NaSmP4O12 in Fm-3m | ML-r2SCAN | optical dielectric constant calculated with r2SCAN: 2.50
Sr5As2S2 in Ima2 | ML-r2SCAN | optical dielectric constant calculated with r2SCAN: 5.83
Na2In2TeSe3 in C2 | ML-r2SCAN and r2SCAN+rVV10 | ε∞: 5.24
MnSc2TiO6 in R3 | ML-HSE06 | ε∞: 4.57
Sb4BrClO5 in P21/c | ML-HSE06, on the structure from r2SCAN | ion-clamped dielectric constant from the HSE06 hybrid functional: 4.59
AmOI in P4/nmm | ML-HSE06 | ε∞: 4.86
magnesium dititanate (MgTi2O5) in Cmc2_1 | ML-r2SCAN | ε∞: 4.83
Mg3Mn6TeRhSe10 in R3m | ML-HSE06 | ε∞: 6.97
Ba3Ra2Te5C5O30 in P-1 | ML-HSE06 | ε∞: 3.15
Ge2NdNbO6 in P-1 | ML-r2SCAN+U and HSE06 | ε∞: 4.63
Y7TcSi8O28 in P1 | ML-r2SCAN | optical dielectric constant calculated with r2SCAN: 3.29
MgMn2Te3 in Cc | ML-HSEsol | ε∞: 5.69
LaCu3S3 in R-3 | ML-HSE06 | ε∞: 7.61
Rb2GeBr6 in I4/mmm | ML-HSE06 | ε∞: 3.50
Y5Mg6Mo3W2O24 in P-1 | ML-HSE06 | ε∞: 4.40
Ba2AlGeOsSe4 in C2 | ML-r2SCAN and r2SCAN+rVV10 | ε∞: 8.7
Ca9CdNiO11 in Cmc2_1 | ML-r2SCAN | optical dielectric constant calculated with r2SCAN: 3.85
Sr3Ag2Fe2O5S2 in I4/mmm | ML-r2SCAN and PBEsol+U | ε∞: 6.97
elpasolite Cs2NaTmBr6 | ML-HSE06 | ε∞: 2.95
NaLa7Ta7IO32 in P1 | ML-r2SCAN and HSE06 | ε∞: 4.11
Nb3Si(PTe4)6 in R3 | ML-HSE06 | ε∞: 11.0
Li3Y2AlN4 in P-3m1 | ML-r2SCAN and HSE06 | ε∞: 5.49
C9H17NO4 in P21 | ML-HSE06 | ε∞: 2.34
Gd4Lu2Zn6O15 in P2_1 | ML-r2SCAN | ε∞: 4.27